Approximate values from a learned model

Q: What does ML-r²SCAN+rVV10 give for the Ga(010)–monolayer GeS interface?
A: The rigid work of separation is 1.12 J/m^2.

Q: What does ML-r²SCAN+rVV10 give for monolayer SnS2 on TaS2?
A: The rigid work of separation is 0.24 J/m^2.

Q: What does ML-r²SCAN+rVV10 give for the PtTe–monolayer PtTe₂ interface?
A: The rigid work of separation is 0.45 J/m^2.

Q: What does ML-r²SCAN+rVV10 give for the PdTe₂–monolayer PtTe₂ interface?
A: The rigid work of separation is 0.43 J/m^2.